In place of calculations or measurements, all entries below give a machine-learned model's estimate of what the named method would yield. Some random noise has been added.

In the ML-estimated r2SCAN meta-GGA description of the In(101)-on-TaN(110) (rock salt type) interface carrying B at a coverage of 2/3 ML (remark: not checked against measurements), the work of adhesion (energy per area to part the interface into relaxed surfaces, leaving the impurity where the energy is lower) is 1.3 J/m^2.
Applied to Bi(0001) in contact with W-terminated CuAl2-type W2B(001) across an interface containing S at 13.8 atoms per nm² (remark: not checked against measurements), ML-estimated r2SCAN meta-GGA gives the relaxed film-substrate work of separation as 0.3 J/m^2.
We report the ML-estimated r2SCAN+rVV10 work of adhesion (energy per area to part the interface into relaxed surfaces, leaving the impurity where the energy is lower) for the Cu(111)/rutile-type RuO2(100) interface with 1.2e15 atoms/cm² of N (remark: this method has passed no lab check, and failed one on pairs that react) as 0.3 J/m^2.
The table lists the ML-estimated r2SCAN+rVV10 separation energy per unit area (after relaxation, impurity kept on the side that minimizes the energy) for Ir(001) deposited over Zr at 0.80 monolayer coverage on Fe2P-type Pd2Si(0001) (remark: this method has passed no lab check, and failed one on pairs that react) as 4.2 J/m^2.
Method: ML-estimated r2SCAN+rVV10; property: work of separation; structure: the Y(0001)/anti-CdI2-type Ta2C(01-11) interface after the addition of H at a coverage of 1.50 ML (remark: this method has passed no lab check, and failed one on pairs that react); value: 2.3 J/m^2.
Checked the ML-estimated r2SCAN meta-GGA relaxed separation energy per unit area for Sn(100) deposited over S at 11.4 atoms per nm² on fluorite-type CaF2(111) (remark: not checked against measurements) and got 0.07 J/m^2.
For a film of Cu(111) on B-terminated rhenium diboride-type ReB2(0001) with Cl impurities at 9.8e14 cm⁻² at the interface (remark: not checked against measurements), the relaxed separation work (lower of the values for leaving the impurity on the film or on the substrate) expected from ML-estimated r2SCAN meta-GGA is 0.6 J/m^2.
Within the ML-estimated r2SCAN+rVV10 approximation, the relaxed adhesion energy (work per area to split the interface, minimized over which surface keeps the impurity) for the In(101)/aluminium diboride-type ScB2(10-11) boundary decorated with 3.6e14 Cl atoms per square centimetre (remark: this method has passed no lab check, and failed one on pairs that react) takes the value 0.86 J/m^2.
In this work, the relaxed work of separation (impurity left on the energetically preferred surface) for the NiAl(110)-on-Ti-terminated aluminium diboride-type TiB2(0001) interface carrying 3.4 atoms of Mg per square nanometre (remark: not checked against measurements) at the ML-estimated r2SCAN meta-GGA level is 1.6 J/m^2.
ML-estimated r2SCAN meta-GGA predicts the separation energy per unit area (after relaxation, impurity kept on the side that minimizes the energy) for Ag(001)/fluorite-type CoSi2(111) with O at a coverage of 0.17 ML between film and substrate (remark: not checked against measurements) to be 1.45 J/m^2.
The entry for the Cu(001)/aluminium diboride-type ScB2(10-11) interface with 1/2 ML of C (remark: this method has passed no lab check, and failed one on pairs that react) records the ML-estimated r2SCAN+rVV10 work of separation (relaxed, with the impurity staying on whichever surface gives the lower energy) as 2.7 J/m^2.
